Formula, Space group, System, Functional, Remark, Result
aluminum arsenide (AlAs), #216, "Al-site Pr, optimal growth conditions for forming the defect", ML-r²SCAN with HSE06 band edges, further charges may be stable, energy of defect formation with the Fermi level at the gap centre 2.5 eV
K3NaTl4O8, I4/mcm, -, ML-r²SCAN+rVV10, -, E_f -1.2 eV per atom